| compound | space group | theory | D(EF) [per eV per atom] |
|---|---|---|---|
| monoclinic AgTiAs₃ | C2/m, No. 12 | ML-r2SCAN meta-GGA | 0.226 |
| tetragonal Ag₂SnCSe₄ | I4/mmm, No. 139 | ML-r2SCAN+rVV10 | 0.170 |
| rhombohedral MgNi₄N₂ | R-3m, No. 166 | ML-r2SCAN meta-GGA | 0.571 |
| tetragonal Ba₂RhZnGe | P4/nmm, No. 129 | ML-r2SCAN meta-GGA | 0.590 |
| orthorhombic ZnMgSn | Pnma, No. 62 | ML-r2SCAN meta-GGA | 0.258 |
| orthorhombic Sc₂Ga₂₂PdPt | Fmmm, No. 69 | ML-r2SCAN meta-GGA | 0.353 |
| monoclinic Sc₆SnSe₃O₂ | C2/m, No. 12 | ML-r2SCAN meta-GGA | 0.471 |
| monoclinic Y₄Sc₅AgRuPt₅ | Pm, No. 6 | ML-r2SCAN meta-GGA | 0.626 |
| tetragonal ordered Ga₀.₅Al₀.₅Ag | I4/mmm, No. 139 | ML-r2SCAN meta-GGA | 0.290 |
| tetragonal Zr₂Rh₂Ag | P4/mbm, No. 127 | ML-r2SCAN meta-GGA | 0.674 |
| CuAu6In | Amm2 | ML-r2SCAN meta-GGA | 0.295 |
| monoclinic NaSn₃V₄In₁₂ | C2/m, No. 12 | ML-r2SCAN+U | 0.331 |
| Y2Pd4GeSi3 | P-4m2 | ML-r2SCAN meta-GGA | 0.457 |
| tetragonal RbCu₄Te₃ | P4/mmm, No. 123 | ML-r2SCAN meta-GGA | 0.327 |
| hexagonal ErAuIn | P-62m, No. 189 | ML-r2SCAN meta-GGA | 0.296 |
| tetragonal ScBi₆Pd₂SeS₁₃ | P4/mmm, No. 123 | ML-r2SCAN+rVV10 | 0.198 |
| orthorhombic Ba₃Ti₄Au₄ | Immm, No. 71 | ML-r2SCAN meta-GGA | 0.75 |
| orthorhombic Y₂CuGe₆ | Amm2, No. 38 | ML-r2SCAN meta-GGA | 0.225 |
| hexagonal TiIr₂P | P-62m, No. 189 | ML-r2SCAN meta-GGA | 0.577 |
| monoclinic Ca₂Ir₂CuSn₃ | Cm, No. 8 | ML-r2SCAN meta-GGA | 0.407 |
| rhombohedral Mg₃Al₂Sn₂ | R-3, No. 148 | ML-r2SCAN meta-GGA | 0.311 |
| orthorhombic SrGeBi | Pmmm, No. 47 | ML-r2SCAN meta-GGA | 0.380 |
| ZrSc2FeP9W6 | Pmmm | ML-r2SCAN meta-GGA | 0.322 |
| tetragonal BaNiPtGe₂ | I-4m2, No. 119 | ML-r2SCAN meta-GGA | 0.598 |